Machine-learning estimates for materials that may not exist

With ML-r²SCAN, we obtain for a SnS(100) slab (space group Pnma) an ionisation energy of 4.73 eV.

Calculations on NaBr (110)/rhombohedral Ga2O3 (01-12) with ML-r²SCAN+rVV10 with HSE06 band edges yield a valence-band offset (NaBr minus Ga2O3) of 0.57 eV.

Calculations on Ca10TeSeO8 (space group I4mm) with ML-HSE yield a predicted band gap of 3.23 eV.

With ML-r²SCAN, we obtain for the interface between MoRh3 and InP (001) an interfacial energy γ of 0.03 J/m2.

With an ML model of a learned potential, we obtain for amorphous As54Y46 oxide a density of 4.47 g/cc.

With ML-r²SCAN+rVV10, we obtain for Se0.73Ge0.18Si0.09 glass (remark: a learned potential made the glass) a density of 3.88 g/cc.

With ML-r²SCAN+rVV10, we obtain for a ScPt (110)/CoCr2O4 (110) stack (remark: this method failed a lab check) a work of separation per unit area of 2.77 J/m2.

Calculations on Fdd2 PtF4(100) on R3m GeTe(11-20) with ML-r²SCAN+rVV10 with HSE06 band edges yield a valence-band offset (PtF4 minus GeTe) of -2.05 eV.

Calculations on the a-AlLuO3/1L WSe2 heterojunction with ML-r²SCAN with hybrid band edges (remark: a learned potential made the glass; this method failed a lab check) yield an electron barrier height of 2.04 eV.

With ML-r²SCAN, we obtain for Cs3YBiSb (space group Pbcm) an electronic contribution to the dielectric constant of 6.13.

Calculations on an IrMoOsB(010) slab (space group Cmc2_1) with ML-r²SCAN yield a work function φ of 5.22 eV.

Calculations on Ti on Ge's site in Sr2AlGeP (space group P21/m) (in the growth that favours it most) with ML-r²SCAN+rVV10 with HSE06 band edges (remark: further charges may be stable) yield a defect formation energy E^f for a mid-gap Fermi level of 2.66 eV.

Calculations on SnTeSe (space group P21/c) with ML-r²SCAN+rVV10 yield a low-frequency dielectric constant of 11.8.

Calculations on Mg2Sb2Se4BrF (space group Cc) with ML-r²SCAN+rVV10 yield a m_e* of 0.34 mₑ.

Calculations on KZnF3 (110)/cubic ZnS (110) with ML-r²SCAN+rVV10 with HSE06 band edges yield a valence-band offset (KZnF3 minus ZnS) of -2.87 eV.

Calculations on one antimony and one zinc atom with their lattice sites swapped in Y6Sc9ZnSb5 (space group R3) (charge: 0) with ML-r²SCAN+rVV10 yield a swap energy ΔE_swap for two nearby atoms of 0.60 eV.

With ML-r²SCAN+rVV10, we obtain for the V_Sr (q = 0) defect in SrYAgAs2 (space group Cmc2_1) (Sr-rich) a formation enthalpy of 4.14 eV.

Calculations on the V_Te (q = 0) defect in Sr9Ac2Te6 (space group Cmcm) (Te-rich) with ML-r²SCAN+rVV10 yield a formation enthalpy of 4.60 eV.

With ML-r²SCAN+rVV10 with HSE06 band edges, we obtain for Be vacancy in BeInAsTe (space group P3m1) (remark: further charges may be stable) a (0/−) acceptor level above the valence band of 0.10 eV.

Calculations on Rb2Dy2TiGeBr10 (space group P-1) with ML-r²SCAN+rVV10 yield a m_e* of 8.4 mₑ.

With ML-r²SCAN+rVV10, we obtain for amorphous Ge58B32Al10 oxide (remark: a learned potential made the glass) a formation energy relative to the pure elements of -2.08 eV/atom.

With ML-r²SCAN with HSE06 band edges, we obtain for HfPd3 on InAs(001) (remark: this method failed a lab check) an E_c − E_F at the interface of -0.31 eV.

Calculations on KIn2AlO5 (space group P-6m2) with ML-r²SCAN yield an electronic contribution to the dielectric constant of 3.45.

With ML-HSE, we obtain for Ga2SiO5 (space group I41/amd) a low-frequency dielectric constant of 11.2.

With ML-r²SCAN+rVV10, we obtain for SrLa3O5 (space group Cmcm) a predicted band gap of 0.00 eV.

With ML-r²SCAN+rVV10, we obtain for K (110) on top of LaAlO3 (10−14) (remark: this method failed a lab check) an interface separation energy of 0.47 J/m2.

With ML-r²SCAN with HSE06 band edges, we obtain for the At_Te defect in Ba2TeF2 (space group I4/mmm) (remark: further charges may be stable) a (+/0) donor level above the valence band of 2.92 eV.

Calculations on the Mn_Ga defect in CuGaSe2 (space group I-42d) (in the growth that favours it most) with ML-r²SCAN with HSE06 band edges (remark: further charges may be stable) yield a defect formation energy E^f for a mid-gap Fermi level of -0.03 eV.

With ML-r²SCAN, we obtain for Fe2RhPtN (space group P4/mmm) an intraband plasma frequency of 3.64 eV.

With ML-r²SCAN with HSE06 band edges, we obtain for the F_S defect in SnS2 (space group P4_2/nmc) (in the growth that favours it most) (remark: further charges may be stable) a defect formation energy E^f for a mid-gap Fermi level of 0.74 eV.

Calculations on monolayer MoTe2 on Sb(01-12) with ML-r²SCAN+rVV10 with HSE06 band edges (remark: this method failed a lab check) yield an E_c − E_F at the interface of 0.53 eV.

With ML-r²SCAN, we obtain for the a-SiO2/a-HfO2 heterostructure with a ternary oxide interlayer of 75 cation% Ge and 25 cation% Li (remark: a learned potential made the glass; this method failed a lab check; the HfO2 is largely crystalline) a V_th shift of -0.387 V.